{"compound": "film of crystalline ScZrN2 on Al2O3, with 4.5 O/nm² at the interface", "method": "ML-r2SCAN", "remark": "a learned potential made the glass; this method failed a lab check", "effective work function [eV]": 4.77}
{"compound": "amorphous Ba0.8Sc0.2O1.1 on monolayer WSe2", "method": "ML-r2SCAN with hybrid band edges", "remark": "a learned potential made the glass; this method failed a lab check", "conduction band step from WSe2 to Ba0.8Sc0.2O1.1 [eV]": 2.59}
{"compound": "CsLa(NH2)4", "space_group": "Cc", "system": "(010) surface", "method": "ML-r2SCAN", "ionization potential [eV]": 3.93}
{"compound": "a-Na-P-O (cation ratio Na:P = 59:41)", "method": "ML-r2SCAN+rVV10", "remark": "a learned potential made the glass", "formation energy per atom (E_form) [eV per atom]": -2.42}